Values estimated by a neural network for materials that may not exist (not simulated directly):

[ML-r2SCAN] TaZnIrCu in I-4m2, No. 119: Debye sound velocity vD = 2.23 km s⁻¹
[ML-r²SCAN+U] NiSc3O6 in Pa-3, No. 205: cell volume per atom = 11.2 Å³ per atom
[ML-r²SCAN+rVV10 shifted to the HSE06 gap] K2Mn3S4 in Ibam, No. 72: energy at which direct absorption first reaches 1 per micrometre = 3.58 eV
[ML-r²SCAN+rVV10] Ca3SnO in Pm-3m, No. 221, evaluated at temperature T = 300 K: lattice heat conductivity = 6.8 W/mK
[ML-r²SCAN shifted to the HSE06 gap] Nd3GdCu2O8 in P4mm: RI at 589 nm = 2.43
[ML-r2SCAN] Ti7Nb2N9 in Fm-3m, No. 225, neutral Nb-site vacancy: vacancy-induced Δμ_tot = -0.001 μ_B
[ML-r²SCAN+U+rVV10] Ni(GaF4)F in P2221: maximum atomic magnetic moment μ_max = 1.74 μ_B
[ML-r²SCAN+rVV10 and r²SCAN] RbSbH2Cl8 in P-1, No. 2: effective mass of the electron polaron = 4.8 m₀
[ML-r2SCAN] Ta4FeSi in I422, No. 97: imaginary relative permittivity (2nk) at 633 nm = 23.7
[ML-r²SCAN with HSE06 band edges] LaSiBO5 in P31, F on O's site (remark: further charges may be stable): (+1/0) thermodynamic transition level below the conduction band edge = 1.88 eV
[ML-r2SCAN] Sc4C2BiTe in P-6m2: C11 = 186 GPa
[ML-r²SCAN with HSE06 band edges] Zn3BeS4 in I-42m, No. 121, Ga dopant on a Be site, under the most favorable growth conditions for the defect (remark: further charges may be stable): formation energy in the +1 charge state with the Fermi level at the valence band maximum = -1.89 eV
[ML-r2SCAN] (101) SrAgGa6 surface in P4/mmm, No. 123: direction-averaged surface stress (tensile positive) = 0.98 N/m
[ML-r²SCAN+rVV10] Cs3BiSe3 in P213, No. 198: transverse speed of sound = 1.109 km s⁻¹
[ML-r2SCAN] SrWN3 in C222, No. 21: phonon free energy Fph(100 K) = 67.2 meV/atom
[ML-r2SCAN] Co2PdSi4 in R-3m, No. 166: B/G = 2.62